Estimates for ideal, clean interfaces

ML-estimated r²SCAN+rVV10 run on orthorhombic TiGe2(010) on top of orthorhombic Ca3VN3(001) (remark: this method failed a lab check: work of separation) finished: work of separation W_sep = 1.6 J/m^2
ML-estimated r²SCAN+rVV10 run on hexagonal Hf(10-10) on top of α-MoGe2(001) finished: work of separation W_sep = 4 J/m^2
ML-estimated r²SCAN+rVV10 run on Fm-3m Pb(111) on I4/mmm TiH2(101) finished: work of separation W_sep = 1.1 J/m^2
ML-estimated r²SCAN+rVV10 run on hcp Er(0001) on top of tetragonal CuAl2(101) finished: work of separation W_sep = 3 J/m^2
ML-estimated r²SCAN+rVV10 run on B2 VTc(100) on top of orthorhombic CaNb2O4(010) (remark: this method failed a lab check: work of separation) finished: work of separation W_sep = 1.2 J/m^2
ML-estimated r²SCAN+rVV10 run on NiSi(210) (MnP structure) with an Al(001) overlayer (remark: this method has passed no lab check, and failed one on pairs that react) finished: work of separation W_sep = 2.6 J/m^2
ML-estimated r²SCAN+rVV10 run on Fm-3m GeTe(110) on Fm-3m SrS(100) finished: work of separation W_sep = 0.4 J/m^2
ML-estimated r²SCAN+rVV10 run on I4/mmm TiH2(112) on Pm-3m HfIr3(110) finished: work of separation W_sep = 4.1 J/m^2